Estimates for ideal, clean interfaces

crystal  functional  remark  work of separation [J/m²]
TiSe(10-10) on a Ti₅Si₄(001) substrate  ML-predicted r2SCAN+rVV10  -  2.61
P63/mmc Co(0001) on P63/m Nb3S4(11-20)  ML-predicted r2SCAN+rVV10  -  1.94
LaCuO₃(11-20) on a ThN(100) substrate  ML-predicted r2SCAN+rVV10  -  5.16
Al3Sc(111) on KBr(001) (rock salt structure)  ML-predicted r2SCAN+rVV10  this method failed a lab check: a work of adhesion's change between two substrates  0.35
PrPt₂(110) on a MgSc₂S₄(110) substrate  ML-predicted r2SCAN+rVV10  this method failed a lab check: work of separation  1.94
TaP(001) on a PtAs₂(110) substrate  ML-predicted r2SCAN+rVV10  this method failed a lab check: work of separation  3.7
ZrTe₂(0001) on a Rb₂HgO₂(001) substrate  ML-predicted r2SCAN+rVV10  this method failed a lab check: work of separation  0.26
Al(001) in contact with CoSi(110)  ML-predicted r2SCAN+rVV10  this method has passed no lab check, and failed one on pairs that react  2.43
Ti₂C(100) on a ZrRh₃(100) substrate  ML-predicted r2SCAN+rVV10  -  4.39
Rh(111) in contact with polar orthorhombic hafnia-structured ZrO₂(110)  ML-predicted r2SCAN+rVV10  this method failed a lab check: a work of adhesion's change between two substrates  1.81
Zn(0001) in contact with HfC(110)  ML-predicted r2SCAN+rVV10  this method has passed no lab check, and failed one on pairs that react  3.09
YMg(110) on a KNdS₂(10-14) substrate  ML-predicted r2SCAN+rVV10  this method failed a lab check: work of separation  0.97
ScSi(010) on a BiCuS₂(100) substrate  ML-predicted r2SCAN+rVV10  this method failed a lab check: work of separation  2.03
P6/mmm YbSi2(10-11) on F-43m YNiSb(110)  ML-predicted r2SCAN+rVV10  this method failed a lab check: work of separation  1.78
SrHg(100) on a Na₃OCl(100) substrate  ML-predicted r2SCAN+rVV10  this method failed a lab check: work of separation  0.9
Sr(001) in contact with VN(001)  ML-predicted r2SCAN+rVV10  this method has passed no lab check, and failed one on pairs that react  1.22